Surrogate-model predictions

Crystal & Functional & W_sep [J/m2] \\
\hline
Fd-3m ZnGa2O4(100) on Fm-3m LiF(100) & ML-predicted r²SCAN+rVV10 & 0.48 \\